* Nd3InO6 (Pbam): ML-r2SCAN transverse sound velocity 2.78 km s⁻¹
* MnNiTe6 (P-1, #2): ML-r2SCAN transverse sound velocity 1.54 km s⁻¹
* PbLiPr (P-62m, #189): ML-r2SCAN transverse sound velocity 2.20 km s⁻¹
* BaTi2Nb2O6 (I4/mmm): ML-r2SCAN transverse sound velocity 3.98 km s⁻¹